Estimates, from a fitted model

For each compound: ML-estimated atomic volume [Å³]; ML-estimated melting temperature T_m [kelvins]; ML-estimated thermal conductivity [W/m·K]; ML-estimated Young modulus [GPa]
Pd34Se9.9Te1.1 = 15.9 1156 4.2 90
CsSeH2NO3 = 16.0 598 0.80 21
NaTl6Sn3F19 = 17.1 775 0.73 30
Ce2Sn3N = 24 1539 10 90
Sc0.9V0.1N0.81O0.16 = 11.5 2510 8 310
CsTlSbPSe5 = 31 760 0.43 21
CsK2TbP2S8 = 28 1103 0.8 26
orthorhombic H2C3SN4 (Pna2_1) = 12.3 330 3.1 12
K4GeTe3 = 38 958 0.8 19
orthorhombic Rb3Ge4Pd (Pmmn) = 32 920 1.0 28
Ho2Zn(ReO4)2(TeO3)2 = 13.7 1210 1.3 80
Mg14Si5S24 = 19.7 1536 2.6 80
TiH4S2O10 = 10.7 614 2.1 51
H10WC2O4As2 = 10.8 502 1.9 20
H7ISBrC4N = 14.2 433 1.4 12
monoclinic La3ReO7 (P2_1/m) = 14.6 2136 2.2 150